Compound  Space group  System  Functional  Remark  Result
ZnAu2SiTe4  I-42m, No. 121  Zn on the Si site (ZnSi), at the allowed chemical potentials that minimize its formation energy  ML-r2SCAN+rVV10 with HSE06 band edges  further charges may be stable  ΔHf (EF = E_VBM + Eg/2) 0.7 eV
strontium orthogermanate  P2_1/c, No. 14  Ga incorporated on the Ge sublattice (GaGe), at the allowed chemical potentials that minimize its formation energy  ML-r2SCAN with HSE06 band edges  further charges may be stable  ΔHf (EF = E_VBM + Eg/2) -0.1 eV
InCs3Sb2  Ibam, No. 72  Cr incorporated on the Sb sublattice (CrSb)  an ML model of the study of a defect (r2SCAN+rVV10, against HSE06's band edges)  further charges may be stable  defect formation energy E_f (EF at midgap, most favorable chemical potentials) 2.0 eV
CdH2Se2O8  P21/c  interstitial O, in the growth that favours it most  ML-r2SCAN with HSE06 band edges  further charges may be stable  ΔHf (EF = E_VBM + Eg/2) 2.3 eV